Surrogate-model predictions

Ti(0001) (P6_3/mmc) deposited on Ru5Si3(100) (Pbam); estimated r2SCAN+rVV10; work per unit area to separate the interface into two free surfaces: 5.61 J m-2